# ML estimates for possibly hypothetical materials (not first-principles results)

an ML model of a dielectric-dependent hybrid + SOC gives the calcium stannate/calcium hafnate heterojunction, (001) orientation, at the in-plane lattice constant of K0.5Ag0.5Ta0.25Nb0.75O3 (remark: this method failed a lab check) a conduction band discontinuity ΔE_c (positive if higher in CaHfO3) of 2.18 eV. an ML model of a dielectric-dependent hybrid + SOC predicts that the strontium titanate/Ba0.5Pb0.5SnO3 heterojunction, (001) orientation, at the in-plane lattice constant of La0.5Y0.5ScO3 (remark: this method failed a lab check) has a conduction band discontinuity ΔE_c (positive if higher in Ba0.5Pb0.5SnO3) of -0.41 eV.